Machine-learning estimates, not calculations

| crystal | functional | interface separation energy [J m-2] |
|---|---|---|
| tetragonal ZrAl₃ (001) on tetragonal FePd (001) | ML-predicted r2SCAN+rVV10 | 4.45 |